Ti6RuAs2 (space group P-62m, #189) / ML-DFT-r2SCAN / bulk modulus: 149 GPa
LaScO3/KTaO3 interface (substrate: K0.5Na0.5Ta0.75Nb0.25O3(001)) / an ML model of a dielectric-dependent hybrid+SOC (remark: this method failed a lab check) / hole barrier from the first layer into the second: 0.2 eV
SrCa2MgRh4O12 (space group P3m1, #156) / ML-DFT-r2SCAN / plasma frequency: 1.2 eV
AuGaS2 (space group Cc), O on S's site / ML-DFT-HSE06 (remark: further charges may be stable) / transition level above valence band (0/-1): 2.0 eV
rhombohedral CsICl2 (01-12) on orthorhombic CsCuO (110) / ML-r2SCAN+rVV10 (remark: this method failed a lab check) / work of separation: 0.3 J/m²
Rb3Sn2HfTe6 (space group Amm2, #38) / ML-r2SCAN+rVV10 / estimated band gap: 0.0 eV
AlSi3N5 (space group P4_2nm, #102) / ML-DFT-r2SCAN / bulk modulus: 222 GPa
Sr3Mg5ZnW2N10 (space group Pmn2_1, #31), at 300 K / ML-DFT-r2SCAN / isotopically pure lattice thermal conductivity: 5 W/(m K)
orthorhombic HfGeTe4 (010) on a hexagonal WSe2 (0001) substrate / ML-r2SCAN+rVV10 with HSE06 band edges / valence offset (film less substrate): 0.4 eV
Y4AlGe4 (space group C2/m, #12) / ML-DFT-r2SCAN / energy of formation: -0.9 eV/atom
a-TaSiB (atomic ratio Ta:Si:B = 38:12:50) / ML-DFT-r2SCAN (remark: a learned potential made the glass) / density: 11.1 g/cm³
ZnBeTe2 (space group R3m, #160), Zn antisite on the Be site, in the growth that favours it most / ML-r2SCAN+rVV10 with HSE06 band edges (remark: further charges may be stable) / formation energy with Fermi level in mid gap: -0.1 eV
Ge3MnSe2S2 (space group C2, #5) / ML-DFT-r2SCAN / estimated band gap: 1.2 eV
P21/m ZrS3(001) on I-42d CuGaS2(110) / ML-r2SCAN+rVV10 with HSE06 band edges / valence offset (film less substrate): -1.0 eV
YMgGaSn (space group Pmmm, #47) / ML-DFT-r2SCAN / energy of formation: -0.5 eV/atom
Au3Zn on top of β-Ga2O3 (100) / ML-r2SCAN with HSE06 band edges (remark: this method failed a lab check) / electron barrier: 0.6 eV